rhombohedral Ra6Ni5O15 (R32, no. 155), at 300 K by ML-r2SCAN+U → thermal-conductivity-weighted median phonon lifetime 12.1 ps
orthorhombic ordered Ba0.5Sr0.5Sn1.5Ge1.5S4 (Pma2, no. 28), at 300 K by ML-r²SCAN → thermal-conductivity-weighted median phonon lifetime 5.5 ps
orthorhombic SrCaMgP2 (Cmc21, no. 36), at 300 K by ML-r2SCAN+rVV10 → thermal-conductivity-weighted median phonon lifetime 11.0 ps
triclinic Ba4HfN4 (P-1, no. 2), at 300 K by ML-r²SCAN → thermal-conductivity-weighted median phonon lifetime 3.80 ps
monoclinic BaAgAuGeS4 (C2, no. 5), at 300 K by ML-r2SCAN+rVV10 → thermal-conductivity-weighted median phonon lifetime 12.3 ps
orthorhombic La8Se4Cl7O4F (Pca21, no. 29), at 300 K by ML-r²SCAN → thermal-conductivity-weighted median phonon lifetime 5.8 ps
monoclinic La3YIn4O12 (Pm, no. 6), at 300 K by ML-r²SCAN → thermal-conductivity-weighted median phonon lifetime 12.3 ps
triclinic BaTi2CdO6 (P1, no. 1), at 300 K by ML-r²SCAN → thermal-conductivity-weighted median phonon lifetime 8.8 ps
Mn5(SeO3)4Br2 (P-1), at 300 K by ML-r2SCAN+U → thermal-conductivity-weighted median phonon lifetime 6.2 ps
orthorhombic ordered Sb2Te0.5Se2.5 (Pmn21, no. 31), at 300 K by ML-r2SCAN+rVV10 → thermal-conductivity-weighted median phonon lifetime 6.5 ps
ZnPSe (P213), at 300 K by ML-r²SCAN → thermal-conductivity-weighted median phonon lifetime 16.2 ps
monoclinic SrKBiSe3 (P21/m, no. 11), at 300 K by ML-r2SCAN+rVV10 → thermal-conductivity-weighted median phonon lifetime 8.5 ps
trigonal InGeAsO (P3m1, no. 156), at 300 K by ML-r2SCAN+rVV10 → thermal-conductivity-weighted median phonon lifetime 29.2 ps
La4TiSi2O9F6 (Cmcm), at 300 K by ML-r²SCAN → thermal-conductivity-weighted median phonon lifetime 4.3 ps
monoclinic Ti2Tl2CoBiO10 (P21/m, no. 11), at 300 K by ML-r²SCAN → thermal-conductivity-weighted median phonon lifetime 4.3 ps
orthorhombic CaZn3S4 (Pmn21, no. 31), at 300 K by ML-r²SCAN → thermal-conductivity-weighted median phonon lifetime 24.7 ps
cubic Ca2Si2O7 (Fd-3m, no. 227), at 300 K by ML-r²SCAN → thermal-conductivity-weighted median phonon lifetime 4.7 ps
monoclinic BaHfSn2O7 (C2, no. 5), at 300 K by ML-r²SCAN → thermal-conductivity-weighted median phonon lifetime 11.4 ps
trigonal CoSiBi7Se14 (P-31m, no. 162), at 300 K by ML-r2SCAN+rVV10 → thermal-conductivity-weighted median phonon lifetime 14.1 ps
LiFeSO4 (Pnma), at 300 K by ML-r2SCAN+U → thermal-conductivity-weighted median phonon lifetime 2.79 ps
tetragonal Rb2BaTa2O7 (I4/mmm, no. 139), at 300 K by ML-r²SCAN → thermal-conductivity-weighted median phonon lifetime 8.0 ps
rhombohedral lanthanum chromite, at 300 K by ML-r2SCAN+U → thermal-conductivity-weighted median phonon lifetime 1.68 ps
rhombohedral magnesium titanate (R-3, no. 148), at 300 K by ML-r²SCAN → thermal-conductivity-weighted median phonon lifetime 8.4 ps
monoclinic Ra4CaMgCr4Cu2F28 (C2/c, no. 15), at 300 K by ML-r2SCAN+U → thermal-conductivity-weighted median phonon lifetime 7.6 ps
orthorhombic scandium borate (Pnma, no. 62), at 300 K by ML-r²SCAN → thermal-conductivity-weighted median phonon lifetime 5.4 ps
monoclinic Y2Ti3In4Se12O3 (P21, no. 4), at 300 K by ML-r²SCAN → thermal-conductivity-weighted median phonon lifetime 9.2 ps
orthorhombic potassium dihydrogen phosphate (Fdd2, no. 43), at 300 K by ML-r²SCAN → thermal-conductivity-weighted median phonon lifetime 3.39 ps
cubic Bi13O20 (I23, no. 197), at 300 K by ML-r2SCAN+U → thermal-conductivity-weighted median phonon lifetime 7.4 ps
triclinic MgTlF5 (P-1, no. 2), at 300 K by ML-r²SCAN → thermal-conductivity-weighted median phonon lifetime 4.2 ps
rhombohedral GaScO3 (R32, no. 155), at 300 K by ML-r²SCAN → thermal-conductivity-weighted median phonon lifetime 9.8 ps
trigonal ordered MgSe0.8Te0.2 (P3m1, no. 156), at 300 K by ML-r²SCAN → thermal-conductivity-weighted median phonon lifetime 26.7 ps
orthorhombic BAlO3 (Pna21, no. 33), at 300 K by ML-r²SCAN → thermal-conductivity-weighted median phonon lifetime 6.6 ps